Sr₃MgIn [Cmcm] by ML-r2SCAN => root-mean-square Fermi velocity 3.94 ×10⁵ m/s
PtIr₃Se₈ [C2/m] by ML-r2SCAN+rVV10 => root-mean-square Fermi velocity 4.53 ×10⁵ m/s
Ce2P3Ge4 [Cmce] by ML-r2SCAN => root-mean-square Fermi velocity 2.91 ×10⁵ m/s
Ga₈HgMg₂ [P1̄] by ML-r2SCAN => root-mean-square Fermi velocity 10.5 ×10⁵ m/s
Hf7ThCu4Se16 [P-1] by ML-r2SCAN => root-mean-square Fermi velocity 3.67 ×10⁵ m/s
Au₂P [P6̄2m] by ML-r2SCAN => root-mean-square Fermi velocity 6.31 ×10⁵ m/s
BaSnSb [P6̄m2] by ML-r2SCAN+rVV10 => root-mean-square Fermi velocity 6.92 ×10⁵ m/s
Ca₃Mg₇Sn₄ [C2/m] by ML-r2SCAN => root-mean-square Fermi velocity 4.33 ×10⁵ m/s
YTaB₄ [Pbam] by ML-r2SCAN => root-mean-square Fermi velocity 4.77 ×10⁵ m/s
Nb₄Mn₅Al [P4/mmm] by ML-r2SCAN => root-mean-square Fermi velocity 4.12 ×10⁵ m/s
Zr2AlFe2Pd4Rh3 [P-421m] by ML-r2SCAN => root-mean-square Fermi velocity 3.81 ×10⁵ m/s
IrPtGe₃ [I4mm] by ML-r2SCAN => root-mean-square Fermi velocity 6.85 ×10⁵ m/s